Properties predicted by machine learning for real and hypothetical materials

crystal & space group & theory & predicted smallest valence-to-conduction band separation at the same k-point [eV] \\
\hline
B$_{5}$H$_{6}$N$_{2}$O$_{2}$ & Ibam, orthorhombic & ML-r2SCAN+rVV10 & 4.80 \\
CsCO & I4/mmm, tetragonal & ML-HSE06 & 3.52 \\
silver tin fluoride (AgSn$_{2}$F$_{8}$) & C2, monoclinic & ML-r2SCAN & 1.24 \\
C$_{16}$H$_{15}$ClN$_{4}$O$_{2}$ & P$\bar{1}$, triclinic & ML-HSE06 & 3.21 \\
Fe2SeBr6I2 & P-3 & ML-HSE06 & 2.01 \\
lithium strontium telluride (Li$_{2}$SrTe$_{2}$) & Pnma, orthorhombic & ML-r2SCAN & 2.50 \\
SbOF$_{3}$ & Immm, orthorhombic & ML-HSE06 & 4.13 \\
K2NaMnO4 & P21/m & ML-r2SCAN+U & 2.26 \\
C$_{20}$H$_{20}$PtAs$_{6}$O$_{10}$ & P$\bar{1}$, triclinic & ML-HSE06 & 2.66 \\
Ag2NbOCl5 & I4mm & ML-HSE06 & 2.44 \\
C10H6I2 & Cc & ML-r2SCAN+rVV10 & 2.50 \\
aluminum tin bromide (Al$_{2}$SnBr$_{8}$) & C2/m, monoclinic & ML-r2SCAN+rVV10 & 3.47 \\
Sc$_{5}$O$_{3}$F$_{9}$ & R$\bar{3}$c, rhombohedral & ML-r2SCAN & 5.32 \\
In(Se$_{2}$O$_{5}$)(HSeO$_{3}$) & Pnma, orthorhombic & ML-r2SCAN+U & 4.09 \\
VSn$_{3}$SbS$_{8}$O$_{3}$ & C2/c, monoclinic & ML-r2SCAN+rVV10 & 0.89 \\
PbS2 & Pnnm & ML-HSE06 & 1.24 \\
K$_{3}$OsO$_{4}$(OH)$_{2}$ & P2$_{1}$/m, monoclinic & ML-r2SCAN & 0.75 \\
Y$_{2}$Se$_{2}$S & C2/m, monoclinic & ML-GW (G0W0 from r2SCAN) & 3.24 \\
RbAsGdO$_{3}$ & P2$_{1}$/c, monoclinic & ML-r2SCAN & 2.66 \\
Ca$_{3}$In$_{2}$As$_{2}$P$_{2}$ & R32, rhombohedral & ML-r2SCAN & 1.19 \\
cesium rubidium tin oxide (CsRbSn$_{4}$O$_{9}$) & P6$_{3}$, hexagonal & ML-HSE06 & 3.84 \\
rubidium scandium indium oxide (Rb$_{4}$ScIn$_{3}$O$_{8}$) & I$\bar{4}$2d, tetragonal & ML-r2SCAN & 2.57 \\
nickel zirconium tin oxide (NiZrSnO$_{6}$) & P$\bar{1}$, triclinic & ML-r2SCAN+U & 1.06 \\
Sc3WO6 & R3 & ML-HSE06 & 2.57 \\
K2Na2ClF3 & P21/m & ML-r2SCAN & 6.05 \\
C$_{10}$H$_{8}$Br$_{2}$Nb$_{2}$OSV & P$\bar{1}$, triclinic & ML-HSE06 & 2.53 \\
cesium vanadium chloride (Cs$_{8}$V$_{2}$Cl$_{17}$) & P2$_{1}$, monoclinic & ML-HSE06 & 1.12 \\
Sc(NH$_{3}$)$_{2}$Cl$_{3}$ & P$\bar{1}$, triclinic & ML-r2SCAN+rVV10 & 4.41 \\
PbBiSbO$_{6}$ & P312, trigonal & ML-r2SCAN+rVV10 & 1.82 \\
Y$_{6}$Ta$_{2}$GeRh$_{2}$O$_{19}$ & P$\bar{1}$, triclinic & ML-HSE06 & 3.42 \\
lithium thallium oxide (LiTlO) & C2/m, monoclinic & ML-r2SCAN+rVV10 & 1.98 \\
Rb9Sr8CrSn7Bi3O33 & P-1 & ML-HSE06 & 2.29 \\